Surrogate-model predictions

ML-r2SCAN+rVV10 predicts that a film of Tl (0001) on Si-terminated Mo₅Si₃ (110) (remark: this method has passed no lab check, and failed one on pairs that react) has a work of separation of 1.2 J m-2.
ML-r2SCAN+rVV10 predicts that Fm3̄m HfO₂ (111) on top of C2/c LaNbO₄ (110) has a work of separation of 1.28 J m-2.
ML-r2SCAN+rVV10 gives P4₂/mnm Ti₂N (111) on top of P4/nmm CaHI (001) (remark: this method failed a lab check: work of separation) a work of separation of 0.46 J m-2.
ML-r2SCAN+rVV10 gives Immm K₂PtS₂ (011) on top of Pm3̄m CsPbBr₃ (100) a work of separation of 0.44 J m-2.
ML-r2SCAN+rVV10 gives Pm3̄m TiIr₃ (111) on top of P6₃/mmc Dy (101̄0) a work of separation of 3.95 J m-2.
ML-r2SCAN+rVV10 gives Fm3̄m Co (100) on top of P3̄1m BaSb₂O₆ (101̄2) (remark: this method failed a lab check: work of separation) a work of separation of 1.68 J m-2.
ML-r2SCAN+rVV10 predicts that Cmce CoGe2(110) on Fm-3m NaCl(110) (remark: this method failed a lab check: work of separation) has a work of separation of 0.64 J m-2.
ML-r2SCAN+rVV10 gives P4/mmm NbIr (110) on top of Fm3̄m K₂PdCl₆ (110) (remark: this method failed a lab check: work of separation) a work of separation of 1.92 J m-2.
ML-r2SCAN+rVV10 gives R32 Ni3S2(10-11) on F-43m GaAs(100) (remark: this method failed a lab check: work of separation) a work of separation of 1.28 J m-2.
ML-r2SCAN+rVV10 gives P6/mmm BaAg₅ (112̄1) on top of Cmcm CrB (021) a work of separation of 2.36 J m-2.
ML-r2SCAN+rVV10 predicts that Fm3̄m ScSb (100) on top of Pm3̄n Nb₃Ge (100) has a work of separation of 1.93 J m-2.
ML-r2SCAN+rVV10 predicts that P2₁ HfZrO₄ (001) [ferroelectric hafnia (100)] on top of P3̄m1 MgI₂ (0001) has a work of separation of 0.32 J m-2.
ML-r2SCAN+rVV10 predicts that Fm3̄m Pt (100) on top of R3̄m NaYS₂ (0001) (remark: this method failed a lab check: work of separation) has a work of separation of 0.62 J m-2.
ML-r2SCAN+rVV10 predicts that I4/mcm Ba3SiO5(001) on I-42d SiO2(001) has a work of separation of 2.76 J m-2.
ML-r2SCAN+rVV10 gives a film of Y (0001) on NiSi₂ (110) (remark: this method has passed no lab check, and failed one on pairs that react) a work of separation of 3.23 J m-2.
ML-r2SCAN+rVV10 predicts that P63/mmc Mg(0001) on R-3m RbSmO2(10-11) (remark: this method failed a lab check: work of separation) has a work of separation of 0.28 J m-2.
ML-r2SCAN+rVV10 gives I4/mcm Cr₅B₃ (001) on top of Pm3̄m CoGa (110) a work of separation of 4.65 J m-2.
ML-r2SCAN+rVV10 predicts that Fm3̄m Co₂FeAl (110) on top of Pm3̄n Mo₃Ga (110) has a work of separation of 4.72 J m-2.
ML-r2SCAN+rVV10 gives I4/mmm Y2BiO2(001) on Pm-3m NbRh3(100) a work of separation of 3.46 J m-2.
ML-r2SCAN+rVV10 gives Pm3̄m ScPt₃ (110) on top of P3̄m1 Zr₅Te₆ (101̄1) a work of separation of 2.61 J m-2.
ML-r2SCAN+rVV10 predicts that Pm3̄m HoTl (100) on top of P6̄m2 WC (101̄0) has a work of separation of 3.98 J m-2.
ML-r2SCAN+rVV10 predicts that F4̄3m GaSb (100) on top of I4̄2m Cu₂CdSiTe₄ (001) has a work of separation of 1.21 J m-2.
ML-r2SCAN+rVV10 gives Pnma HfSi (210) on top of Pmmn CuTe (001) a work of separation of 0.76 J m-2.
ML-r2SCAN+rVV10 gives Fm-3m LaS(100) on I4/mmm TiAl3(112) a work of separation of 1.36 J m-2.